| Formula | Symmetry | Theory | Electron effective mass [m_e] |
|---|---|---|---|
| Fr2PuF6 | P-62m | ML-r²SCAN | 35 |